Calculated results with some random noise added

{"formula": "gallium nitride", "case": "Li incorporated on the Ga sublattice complexed with a vacant N site", "xc": "approximate HSE", "E_bind (positive if bound) for Li(Ga)^{0} + Va(N)^{1+} → (Li(Ga)-Va(N))^{1+} [eV]": 2.59}
{"formula": "aluminum nitride", "case": "Zn incorporated on the Al sublattice complexed with a vacant Al site", "xc": "approximate HSE", "remark": "Zn_Al–v_Al can rearrange into a lower defect; v_Al can rearrange into a lower defect", "E_bind (positive if bound) for EF = Ev + Eg/2 [eV]": -0.86}
{"formula": "α-quartz silica", "case": "C incorporated on the O sublattice complexed with Mg incorporated on the Si sublattice", "xc": "approximate HSE", "remark": "C_O–Mg_Si(+2) has rearranged away from the named sites; C_O–Mg_Si(+2) may not be converged; the host may rearrange around Mg_Si(0)", "E_bind (positive if bound) for C(O)^{2+} + Mg(Si)^{0} → (C(O)-Mg(Si))^{2+} [eV]": 8.74}
{"formula": "CuAu-I ordered InGaAs2", "sg": "P-4m2", "case": "Si on Ga's site next to a vacancy of As, an ordered alloy", "xc": "approximate HSE", "E_bind (positive if bound) for Si(Ga)^{1+} + Va(As)^{1+} + e⁻ → (Si(Ga)-Va(As))^{1+} [eV]": -0.11}
{"formula": "indium phosphide", "case": "Cd incorporated on the In sublattice complexed with O incorporated on the P sublattice", "xc": "approximate HSE", "E_bind (positive if bound) for EF = Ev + Eg/2 [eV]": 0.98}
{"formula": "zinc-blende GaAs", "sg": "F-43m", "case": "Mg on Ga's site next to a vacancy of Ga", "xc": "approximate HSE", "remark": "Mg_Ga–v_Ga can rearrange into a lower defect; v_Ga can rearrange into a lower defect", "E_bind (positive if bound) for Mg(Ga)^{1-} + Va(Ga)^{3-} → (Mg(Ga)-Va(Ga))^{4-} [eV]": -0.76}
{"formula": "monoclinic hafnium oxide", "case": "Ba incorporated on the Hf sublattice complexed with N incorporated on the O sublattice", "xc": "approximate HSE", "remark": "Ba_Hf–N_O(0) has rearranged away from the named sites; the host may rearrange around Ba_Hf–N_O(0); the host may rearrange around Ba_Hf(0)", "E_bind (positive if bound) for neutral defects [eV]": 2.64}
{"formula": "monoclinic zirconia", "sg": "#14", "case": "Mg incorporated on the Zr sublattice complexed with Si incorporated on the Zr sublattice", "xc": "approximate HSE", "E_bind (positive if bound) for Mg(Zr)^{2-} + Si(Zr)^{0} → (Mg(Zr)-Si(Zr))^{2-} [eV]": 0.71}
{"formula": "monoclinic gallium oxide", "case": "S incorporated on the O sublattice complexed with Zn incorporated on the Ga sublattice", "xc": "approximate HSE", "remark": "S_O–Zn_Ga(+5) can rearrange into a lower defect; S_O–Zn_Ga(+5) has rearranged away from the named sites; S_O–Zn_Ga(+5) may not be converged; the host may rearrange around S_O–Zn_Ga(+5); S_O(+4) may not be converged; the host may rearrange around S_O(+4)", "E_bind (positive if bound) for S(O)^{4+} + Zn(Ga)^{1+} → (S(O)-Zn(Ga))^{5+} [eV]": 2.91}
{"formula": "rutile SnO2", "sg": "P42/mnm", "case": "interstitial H next to interstitial H", "xc": "approximate HSE", "E_bind (positive if bound) for neutral defects [eV]": -0.3}
{"formula": "alpha-Al2O3", "sg": "R-3c", "case": "Ga on Al's site next to Ga on Al's site", "xc": "approximate HSE", "remark": "some electrons of Ga_Al–Ga_Al(-2) may be the host's own; some electrons of Ga_Al(-2) may be the host's own", "E_bind (positive if bound) for Ga(Al)^{2-} + Ga(Al)^{0} → (Ga(Al)-Ga(Al))^{2-} [eV]": 0.18}
{"formula": "4H-silicon carbide", "sg": "#186", "case": "Mg incorporated on the Si sublattice complexed with Sc incorporated on the Si sublattice", "xc": "approximate HSE", "E_bind (positive if bound) for Mg(Si)^{1-} + Sc(Si)^{1-} → (Mg(Si)-Sc(Si))^{2-} [eV]": -0.13}
{"formula": "InGaZnO4", "sg": "P2/m", "case": "vacancy of In next to interstitial H, an ordered alloy", "xc": "approximate HSE", "E_bind (positive if bound) for Va(In)^{3-} + H(i)^{1+} → (Va(In)-H(i))^{2-} [eV]": 2.67}
{"formula": "zinc-blende ZnS", "case": "vacant S site complexed with an interstitial H atom", "xc": "approximate HSE", "E_bind (positive if bound) for neutral defects [eV]": 1.65}
{"formula": "ZrSiO4", "sg": "I41/amd", "case": "P on Si's site next to P on Si's site", "xc": "approximate HSE", "remark": "some electrons of P_Si–P_Si(-4) may be the host's own; P_Si–P_Si(-4) may not be converged; some electrons of P_Si(-3) may be the host's own", "E_bind (positive if bound) for P(Si)^{3-} + P(Si)^{1-} → (P(Si)-P(Si))^{4-} [eV]": 0.04}
{"formula": "diamond cubic Si", "sg": "Fd-3m", "case": "Au on Si's site next to Sb on Si's site", "xc": "approximate HSE", "E_bind (positive if bound) for Au(Si)^{0} + Sb(Si)^{1+} → (Au(Si)-Sb(Si))^{1+} [eV]": -0.16}